Surrogate-model predictions

Ta(100) [Im-3m]/BeS(100) [F-43m] by ML-r2SCAN+rVV10 (remark: this method failed a lab check: work of separation) -> ideal work of separation 3.1 J/m^2